At the ML-r2SCAN+rVV10 level, PtTe2 monolayer on a Td-WTe2 electrode shows an energy per unit area to separate the interface into unrelaxed slabs of 0.27 J/m2.
According to ML-r2SCAN+rVV10, InSe monolayer on a Ni(110) electrode has an energy per unit area to separate the interface into unrelaxed slabs of 1.69 J/m2.
According to ML-r2SCAN+rVV10, Bi2Se3 monolayer on a Zn(10-10) electrode has an energy per unit area to separate the interface into unrelaxed slabs of 0.42 J/m2.
According to ML-r2SCAN+rVV10, h-BN monolayer on a Pd(100) electrode has an energy per unit area to separate the interface into unrelaxed slabs of 0.62 J/m2.
According to ML-r2SCAN+rVV10, SnO monolayer on a TaN(100) electrode has an energy per unit area to separate the interface into unrelaxed slabs of 1.64 J/m2.
At the ML-r2SCAN+rVV10 level, h-BN monolayer on a ZrSiSe electrode shows an energy per unit area to separate the interface into unrelaxed slabs of 0.27 J/m2.
At the ML-r2SCAN+rVV10 level, PtTe2 monolayer on an As(0001) electrode shows an energy per unit area to separate the interface into unrelaxed slabs of 0.30 J/m2.
At the ML-r2SCAN+rVV10 level, BiOBr monolayer on a PtTe2 electrode shows an energy per unit area to separate the interface into unrelaxed slabs of 0.22 J/m2.
According to ML-r2SCAN+rVV10, BiOCl monolayer on a TiN(110) electrode has an energy per unit area to separate the interface into unrelaxed slabs of 1.48 J/m2.
At the ML-r2SCAN+rVV10 level, ZrNCl monolayer on an In(101) electrode shows an energy per unit area to separate the interface into unrelaxed slabs of 0.32 J/m2.
At the ML-r2SCAN+rVV10 level, MoSSe monolayer (Se side down) on an Au(100) electrode shows an energy per unit area to separate the interface into unrelaxed slabs of 0.73 J/m2.
At the ML-r2SCAN+rVV10 level, Sb2Te3 monolayer on an AuIn2(111) electrode shows an energy per unit area to separate the interface into unrelaxed slabs of 0.51 J/m2.
At the ML-r2SCAN+rVV10 level, GaS monolayer on a Pt3Sn(111) electrode shows an energy per unit area to separate the interface into unrelaxed slabs of 0.42 J/m2.
According to ML-r2SCAN+rVV10, α-In2Se3 monolayer (tetrahedral In down) on a Sn(101) electrode has an energy per unit area to separate the interface into unrelaxed slabs of 0.28 J/m2.
According to ML-r2SCAN+rVV10, monolayer arsenene on TiSe2 has an energy per unit area to separate the interface into unrelaxed slabs of 0.27 J/m2.
At the ML-r2SCAN+rVV10 level, MoSi2N4 monolayer on a Pt(100) electrode shows an energy per unit area to separate the interface into unrelaxed slabs of 0.58 J/m2.
According to ML-r2SCAN+rVV10, MoSe2 monolayer on an In(101) electrode has an energy per unit area to separate the interface into unrelaxed slabs of 0.44 J/m2.
At the ML-r2SCAN+rVV10 level, Sb2Te3 monolayer on a TiN(110) electrode shows an energy per unit area to separate the interface into unrelaxed slabs of 1.62 J/m2.
According to ML-r2SCAN+rVV10, HfSe2 monolayer on a Mo(100) electrode has an energy per unit area to separate the interface into unrelaxed slabs of 2.05 J/m2.
According to ML-r2SCAN+rVV10, PtTe2 monolayer on a PdBi2 electrode has an energy per unit area to separate the interface into unrelaxed slabs of 0.46 J/m2.
At the ML-r2SCAN+rVV10 level, SnO monolayer on a Zn(10-10) electrode shows an energy per unit area to separate the interface into unrelaxed slabs of 0.36 J/m2.
According to ML-r2SCAN+rVV10, PdS2 monolayer on a TiSe2 electrode has an energy per unit area to separate the interface into unrelaxed slabs of 0.28 J/m2.
According to ML-r2SCAN+rVV10, SnSe monolayer on a PdBi2 electrode has an energy per unit area to separate the interface into unrelaxed slabs of 0.46 J/m2.
According to ML-r2SCAN+rVV10, Bi2Se3 monolayer on a Ga(010) electrode has an energy per unit area to separate the interface into unrelaxed slabs of 1.00 J/m2.
At the ML-r2SCAN+rVV10 level, monolayer PdSe2 on NiAl(110) shows an energy per unit area to separate the interface into unrelaxed slabs of 2.63 J/m2.
According to ML-r2SCAN+rVV10, WS2 monolayer on a Ti2CCl2 electrode has an energy per unit area to separate the interface into unrelaxed slabs of 0.30 J/m2.
At the ML-r2SCAN+rVV10 level, WS2 monolayer on a VS2 electrode shows an energy per unit area to separate the interface into unrelaxed slabs of 0.32 J/m2.
According to ML-r2SCAN+rVV10, WSi2N4 monolayer on an IrO2(110) electrode has an energy per unit area to separate the interface into unrelaxed slabs of 0.55 J/m2.
According to ML-r2SCAN+rVV10, monolayer arsenene on ZrTe2 has an energy per unit area to separate the interface into unrelaxed slabs of 0.24 J/m2.
At the ML-r2SCAN+rVV10 level, monolayer MoSe2 on Hf(0001) shows an energy per unit area to separate the interface into unrelaxed slabs of 2.11 J/m2.
According to ML-r2SCAN+rVV10, ZrS3 monolayer on a Cu(110) electrode has an energy per unit area to separate the interface into unrelaxed slabs of 1.98 J/m2.
According to ML-r2SCAN+rVV10, PtTe2 monolayer on an Au(100) electrode has an energy per unit area to separate the interface into unrelaxed slabs of 1.06 J/m2.